Estimated by a model fitted to DFT

1. orthorhombic AuSn<sub>4</sub> (010)/hexagonal hafnium diboride (0001) interface: estimated r2SCAN+rVV10 work of separation 3.32 J/m²
2. yttrium (0001) bonded to magnesium titanate (10−14): estimated r2SCAN+rVV10 (remark: this method failed a lab check: a work of adhesion's change between two substrates) work of separation 1.93 J/m²
3. body-centered cubic lithium (110)/trigonal boron oxide (01-11) interface: estimated r2SCAN+rVV10 (remark: this method failed a lab check: work of separation) work of separation 0.9 J/m²
4. hexagonal tungsten mononitride (10-12)/B1 holmium monosulfide (100) interface: estimated r2SCAN+rVV10 work of separation 2.56 J/m²